Machine-learning estimates, not calculations

SnSe2(0001) (P-3m1)/Ca4P2O(001) (I4/mmm)
functional: ML-predicted r2SCAN+rVV10
interface separation energy: 0.62 J m⁻²

Sc2C(01-11) (P-3m1)/TiSi2(010) (Cmcm)
functional: ML-predicted r2SCAN+rVV10
interface separation energy: 2.68 J m⁻²

Y2BiO2(101) (I4/mmm)/Au(111) (Fm-3m)
functional: ML-predicted r2SCAN+rVV10
interface separation energy: 1.28 J m⁻²

Cu2HgSiSe4(010) (Pmn21)/Cu2MgSiSe4(010) (Pmn21)
functional: ML-predicted r2SCAN+rVV10
interface separation energy: 0.66 J m⁻²

ScVO4(101) (I41/amd)/TlI(111) (Cmcm)
functional: ML-predicted r2SCAN+rVV10
interface separation energy: 0.58 J m⁻²

P6/mmm TaB2(0001) on Pnma PdGe(011)
functional: ML-predicted r2SCAN+rVV10
interface separation energy: 3.42 J m⁻²

Fm-3m Pd(110) on C2/m CuAl(10-1)
functional: ML-predicted r2SCAN+rVV10
interface separation energy: 4.88 J m⁻²

TaN-terminated Ta2N(10−11)–Ca(001) interface
functional: ML-predicted r2SCAN+rVV10
remark: this method has passed no lab check, and failed one on pairs that react
work of interfacial separation per unit area: 1.91 J m⁻²

NiMnSb(110) (F-43m)/Bi2O2Se(103) (I4/mmm)
functional: ML-predicted r2SCAN+rVV10
remark: this method failed a lab check: work of separation
interface separation energy: 1.33 J m⁻²

I4/m Ti5Te4(100) on P4/mmm MnIr(112)
functional: ML-predicted r2SCAN+rVV10
interface separation energy: 1.98 J m⁻²

PbTe(100) (Fm-3m)/RbN3(001) (I4/mcm)
functional: ML-predicted r2SCAN+rVV10
interface separation energy: 0.35 J m⁻²

Im-3m Cs(100) on I4/mmm Pa(110)
functional: ML-predicted r2SCAN+rVV10
interface separation energy: 0.68 J m⁻²

TlSbTe2(01-12) (R-3m)/RbTbSe2(10-14) (R-3m)
functional: ML-predicted r2SCAN+rVV10
interface separation energy: 0.4 J m⁻²

ZrRh3(110) (Pm-3m)/Sr3Sn2O7(100) (Cmcm)
functional: ML-predicted r2SCAN+rVV10
remark: this method failed a lab check: work of separation
interface separation energy: 1.25 J m⁻²

TmAu(110) (Pm-3m)/CsCl(100) (Pm-3m)
functional: ML-predicted r2SCAN+rVV10
remark: this method failed a lab check: work of separation
interface separation energy: 0.59 J m⁻²

SrTa2O6(101) (Pnma)/BaNb2O6(001) (C2221)
functional: ML-predicted r2SCAN+rVV10
interface separation energy: 1.54 J m⁻²